Within an ML model of a learned potential, glassy 42.2Al2O3·30.2La2O3·27.6SiO2 is found to have a density (d) of 4.22 g/cm^3. Within ML-r2SCAN+rVV10, Ba4OCl6 (P63mc) is found to have a bulk modulus B0 of 34.7 GPa. Within ML-r2SCAN with HSE06 band edges, a N substitutional on S (NS) in monoclinic RhSnS (P21/c) (remark: further charges may be stable) is found to have a (1+/0) donor level above the valence band of 0.07 eV. Within ML-r2SCAN, tetragonal CsMgAs (P4/nmm) is found to have a me* of 0.29 m₀. Within ML-r2SCAN, a dilute Ag impurity in hexagonal Zr (P63/mmc) is found to have a solution enthalpy referenced to the pure solute element of 0.29 eV. Within ML-r2SCAN with hybrid band edges, amorphous Sc0.9Hf0.1O1.55 on Ge (remark: a learned potential made the glass; this method failed a lab check) is found to have an electron barrier height of 2.64 eV. the interface of β-Al0.5In0.25Ga1.25O3 with β-Al1.25In0.5Ga0.25O3 grown on β-Al0.5Ga1.5O3(001) was studied in an ML model of a dielectric-dependent hybrid with spin–orbit coupling (remark: this method failed a lab check), where its valence-band offset (first layer minus the second layer) equals 0.14 eV. trigonal Ba3Rh2H12 (P-3m1) was studied in ML-r2SCAN, where its effective hole mass equals 8.8 m₀. AgSmTiS4 (Cm) was studied in ML-r2SCAN and PBEsol+U, where its static dielectric constant equals 39.7. A vanadium substitutional on Mg in hexagonal MgTe (P63mc) was studied in ML-HSE06 (remark: further charges may be stable), where its (1+/0) donor level above the valence band equals 1.01 eV. trigonal TlTaTeO6 (P312) was studied in ML-r2SCAN, where its effective hole mass equals 0.86 m₀. the interface of In0.4375Ga0.5625As0.625P0.375 with AlAs grown on Ge(110) was studied in ML-HSE06 with spin–orbit coupling (remark: this method failed a lab check), where its conduction-band offset (second layer minus the first layer) equals 0.17 eV. Within ML-r2SCAN, rhombohedral KLuMg6Se2S6 (R-3m) (temperature: 300) is found to have an isotope-pure κph at T = 300 K, averaged over directions (BTE, r2SCAN) of 9.1 W/(m·K). Within ML-r2SCAN, a dilute Ga impurity in fcc Ag is found to have a solution enthalpy referenced to the pure solute element of -0.03 eV. U2SeS (R3m) was studied in ML-r2SCAN, where its intraband plasma frequency equals 1.51 eV. glassy 35.8Al2O3·30.8B2O3·33.3SiO2 was studied in ML-r2SCAN+rVV10 (remark: a learned potential made the glass), where its mass per unit volume equals 2.40 g/cm^3. A neutral Y vacancy (VY) in trigonal Ca3Y3TaSi2O14 (P321) (at the Y-rich extreme) was studied in ML-r2SCAN, where its energy of formation equals 14.35 eV. Within ML-HSE06, merwinite (Ca3MgSi2O8) is found to have an estimated bandgap energy of 6.76 eV. triclinic Sr2Co(SO3)3 (P-1) was studied in ML-r2SCAN+U (remark: without LO-TO splitting), where its highest-frequency Γ mode without LO–TO splitting equals 1086 1/cm. rhombohedral Ba2YBiO6 (R3) was studied in ML-r2SCAN, where its effective hole mass equals 3.3 m₀. Within an ML model of a dielectric-dependent hybrid with spin–orbit coupling, β-In0.25Ga1.75O3/β-Al1.25In0.25Ga0.5O3 on β-In0.25Ga1.75O3(001) (remark: this method failed a lab check) is found to have a valence-band offset (first layer minus the second layer) of 0.20 eV. Within ML-r2SCAN+rVV10 with HSE06 band edges, a tetragonal MoB(001) contact to orthorhombic Sb2Se3(101), lattice match 4 (remark: this method failed a lab check) is found to have an n-type SBH of 0.53 eV. monoclinic YTiO3Br (C2/m) was studied in ML-r2SCAN, where its effective hole mass equals 2.65 m₀. A Tl substitutional on Cd (TlCd) in orthorhombic ordered Cd0.75Zn0.25O (Pmn21) (growth conditions most conducive to defect formation) was studied in ML-r2SCAN with HSE06 band edges (remark: further charges may be stable), where its defect formation energy E^f for a mid-gap Fermi level equals -0.79 eV. the orthorhombic Mo3Ag2Si5 (0 0 1) surface (Pmmn) was studied in ML-r2SCAN, where its work function equals 4.38 eV. Within an ML model of the study of a defect (r2SCAN, against HSE06's band edges), Si on Ga's site in Ga3AlP4 (I-42m) (remark: further charges may be stable) is found to have a defect formation enthalpy at mid-gap EF under the growth conditions most favourable to the defect of 0.12 eV. the monoclinic Ir2Au5 (1 1 2) surface (C2/m) was studied in ML-r2SCAN, where its work function equals 5.31 eV. rhombohedral KLuSe2 (R-3m) was studied in ML-r2SCAN and r2SCAN+rVV10, where its static dielectric constant equals 10.9. Within ML-r2SCAN, La2FeSi6Br3 (Cm) is found to have an estimated bandgap energy of 0.00 eV. trigonal Ti4Al3V12Sb3 (P3) was studied in ML-r2SCAN, where its intraband plasma frequency equals 1.32 eV. Within ML-r2SCAN, the orthorhombic Rb2ZnH4 (0 0 1) surface (Pnma) is found to have a surface energy per unit area of 0.22 J/m2. Within ML-r2SCAN, a Zn substitutional on Ti (ZnTi) in orthorhombic TiO2 (Pca21) (remark: further charges may be stable) is found to have a (0/1-) acceptor level above the valence band of 0.67 eV.